{"formula": "LiTaO3(11−20)/Mo(110) interface", "xc": "ML-r2SCAN+rVV10 with HSE06 band edges", "n-type Schottky barrier [eV]": 1.18}
{"formula": "PrMg(100) on a tetragonal ZrO2(100) substrate, lattice match 2", "xc": "ML-r2SCAN+rVV10", "remark": "this method failed a lab check", "work of separation W_sep [J/m^2]": 1.72}
{"formula": "ZnZrN2", "sg": "P3m1", "case": "C on N's site", "xc": "ML-r2SCAN with HSE06 band edges", "remark": "further charges may be stable", "(0/-1) acceptor level above the valence band [eV]": 0.61}
{"formula": "ZnS0.6875Te0.3125/Hg0.375Zn0.625S heterostructure on a (001) ZnSe substrate", "xc": "ML-HSE06+SOC", "remark": "this method failed a lab check", "conduction band offset ΔE_c (positive if lower in ZnS0.6875Te0.3125) [eV]": -0.89}
{"formula": "monoclinic C10H9ClN2O4", "sg": "No. 4", "xc": "ML-r2SCAN+rVV10", "valence-band hole effective mass [m0]": 9.1}
{"formula": "glassy Ge–Sb–Se (13 at.% Ge, 8 at.% Sb and 79 at.% Se)", "xc": "ML-r2SCAN+D3", "remark": "a learned potential made the glass", "energy of formation [eV/atom]": -0.07}
{"formula": "hexagonal Au3Ir2LaTaTiZr(10-10) surface", "sg": "No. 187", "xc": "ML-r2SCAN", "vacuum work function [eV]": 3.97}
{"formula": "monoclinic GaIn15S31Zn7", "sg": "No. 4", "xc": "ML-PBEsol+U, on the structure from r2SCAN+rVV10", "high-frequency dielectric constant ε_∞": 6.36}
{"formula": "monoclinic Ge4O22Sr4Ti5", "sg": "No. 12", "xc": "ML-r2SCAN", "CBM effective mass [m0]": 1.23}
{"formula": "Ca2Fe2TaN5", "sg": "Pbam", "xc": "ML-r2SCAN", "formation energy [eV/atom]": -0.88}
{"formula": "Zr6FeAl2 on an InGaAs2(001) substrate", "xc": "ML-r2SCAN", "interfacial energy [J/m^2]": -0.64}
{"formula": "cubic BiCa3N", "sg": "No. 221", "case": "Ba_{Bi} defect", "xc": "ML-HSE06", "remark": "further charges may be stable", "(0/-1) acceptor level above the valence band [eV]": 0.66}